| crystal | space group | case | functional | remark | result |
|---|---|---|---|---|---|
| BeHg₂S₃ | Pbca | beryllium vacancy migration, ion charge: 2, path: the easiest | ML-r2SCAN+rVV10 on a learned potential's paths | - | Em 1.40 eV |
| BiTi₆SbN | Pnma | - | ML-DFT-r2SCAN | - | estimated electronic band gap 0.00 eV |
| Mg2Cd2OF6 | P-1 | - | ML-r2SCAN+rVV10 | - | average electron effective mass 0.49 m_0 |
| V₆SeAs | C222₁ | - | ML-DFT-r2SCAN | - | modulus of elasticity in shear 92 GPa |
| amorphous Sn70Al20B10 oxynitride with 42% N | - | - | ML-r2SCAN+rVV10 | a learned potential made the glass | volumetric mass density 5.66 g/cm³ |
| Na2PdF4 | P21/c | (001) surface, from the bulk band edges | ML-DFT-r2SCAN | - | IP 5.10 eV |
| InGaAs₂/a-Si₀.₇Hf₀.₃O₂ interface | - | - | ML-r2SCAN with hybrid band edges | a learned potential made the glass; this method failed a lab check | CBO (Si₀.₇Hf₀.₃O₂ relative to InGaAs₂) 4.18 eV |
| C10H4AgN2S8 | Pnnm | - | ML-r2SCAN+rVV10 | - | modulus of elasticity in shear 7.4 GPa |
| P-3m1 Pr2O3(0001) on P42/nmc HfO2(101), fit 4 | - | - | ML-r2SCAN+rVV10 with HSE06 band edges | 4f levels left out | VBO (Pr₂O₃ relative to HfO₂) 0.54 eV |
| RuZn5 | Cmmm | (110) surface | ML-DFT-r2SCAN | - | E_vac − EF 4.12 eV |
| melt-quenched amorphous Ge₄₇Sb₁₀S₄₃ | - | - | an ML model of a learned potential | - | volumetric mass density 3.94 g/cm³ |
| TaReAs | Pnma | - | ML-DFT-HSE06 | - | estimated electronic band gap 0.00 eV |
| film of lithium iodide (100) (Fm3̄m) on tantalum pentoxide (100) (C2/c) | - | - | ML-r2SCAN+rVV10 with HSE06 band edges | - | VBO (LiI relative to Ta₂O₅) 2.76 eV |
| ZnFe(110) slab | P4/mmm | - | ML-DFT-r2SCAN | - | E_vac − EF 4.42 eV |
| gold(110) (Fm3̄m) contact on lithium fluoride (100) (Fm3̄m) | - | - | ML-r2SCAN+rVV10 with HSE06 band edges | this method failed a lab check | ΦBn 5.58 eV |
| In3AlGeSnAs4 | Pmn21 | - | ML-r2SCAN+rVV10 | - | modulus of elasticity in shear 32.3 GPa |